At the ML-r2SCAN+D3 level, melt-quenched amorphous Sb23Te77 (at.%) (remark: a learned potential made the glass) shows a predicted gap without tail states of 0.85 eV.
At the ML-HSE06 level, amorphous Sr59Si41 oxide (remark: a learned potential made the glass) shows a predicted electronic gap counting tail states of 5.07 eV.
According to ML-r2SCAN+D3, melt-quenched amorphous Si4Sb35S61 (at.%) (remark: a learned potential made the glass) has a predicted gap without tail states of 1.91 eV.
According to ML-r2SCAN, melt-quenched amorphous (MgO)0.614(Al2O3)0.205(SiO2)0.181 (remark: a learned potential made the glass) has a predicted electronic gap counting tail states of 3.85 eV.
At the ML-r2SCAN level, a-Si28.7Ti3.1Sr2.4O65.9 (remark: a learned potential made the glass) shows a predicted electronic gap counting tail states of 3.42 eV.
At the ML-r2SCAN+D3 level, melt-quenched amorphous Ga27As16Te57 (at.%) (remark: a learned potential made the glass) shows a predicted gap without tail states of 1.16 eV.
At the ML-HSE06 level, melt-quenched amorphous Ga8Si30Se62 (at.%) (remark: a learned potential made the glass) shows a predicted gap without tail states of 2.78 eV.
According to ML-r2SCAN+D3, melt-quenched amorphous Ge30Si10S60 (at.%) (remark: a learned potential made the glass) has a predicted gap without tail states of 2.26 eV.
At the ML-r2SCAN level, amorphous S46Y39Sc8Al7 oxide (remark: a learned potential made the glass) shows a predicted electronic gap counting tail states of 4.39 eV.
At the ML-r2SCAN+D3 level, melt-quenched amorphous Ge12Sb8Te7Se73 (at.%) (remark: a learned potential made the glass) shows a predicted gap without tail states of 1.43 eV.
At the ML-r2SCAN level, melt-quenched amorphous (SiO2)0.561(Sc2O3)0.223(Al2O3)0.216 (remark: a learned potential made the glass) shows a predicted electronic gap counting tail states of 4.27 eV.
At the ML-HSE06 level, melt-quenched amorphous As22Sb5S73 (at.%) (remark: a learned potential made the glass) shows a predicted gap without tail states of 2.59 eV.
According to ML-HSE06, melt-quenched amorphous Al4Te32Se64 (at.%) (remark: a learned potential made the glass) has a predicted gap without tail states of 1.57 eV.
According to ML-r2SCAN+D3, melt-quenched amorphous As29Sb3Se38S30 (at.%) (remark: a learned potential made the glass) has a predicted gap without tail states of 1.75 eV.
At the ML-HSE06 level, melt-quenched amorphous (SiO2)0.96(MgO)0.04 (remark: a learned potential made the glass) shows a predicted electronic gap counting tail states of 6.13 eV.
At the ML-HSE06 level, melt-quenched amorphous Si0.57Al0.43O1.127N0.438 (remark: a learned potential made the glass) shows a predicted electronic gap counting tail states of 4.59 eV.
At the ML-HSE06 level, melt-quenched amorphous Ge7As15Te18Se60 (at.%) (remark: a learned potential made the glass) shows a predicted gap without tail states of 1.90 eV.
At the ML-r2SCAN level, amorphous Si84Sc16 oxide (remark: a learned potential made the glass) shows a predicted electronic gap counting tail states of 4.58 eV.
At the ML-r2SCAN+D3 level, melt-quenched amorphous Ga17Si28Te23Se32 (at.%) (remark: a learned potential made the glass) shows a predicted gap without tail states of 1.70 eV.
According to ML-r2SCAN, melt-quenched amorphous (Al2O3)0.398(SiO2)0.438(La2O3)0.164 (remark: a learned potential made the glass) has a predicted electronic gap counting tail states of 4.29 eV.
According to ML-HSE06, melt-quenched amorphous Ga11Si33Se56 (at.%) (remark: a learned potential made the glass) has a predicted gap without tail states of 2.56 eV.
At the ML-HSE06 level, melt-quenched amorphous (SiO2)0.584(Ta2O5)0.195(Y2O3)0.104(TiO2)0.117 (remark: a learned potential made the glass) shows a predicted electronic gap counting tail states of 4.77 eV.
At the ML-r2SCAN level, melt-quenched amorphous (Ga2O3)0.73(Ta2O5)0.27 (remark: a learned potential made the glass) shows a predicted electronic gap counting tail states of 3.62 eV.
According to ML-HSE06, melt-quenched amorphous As29Se71 (at.%) (remark: a learned potential made the glass) has a predicted gap without tail states of 2.16 eV.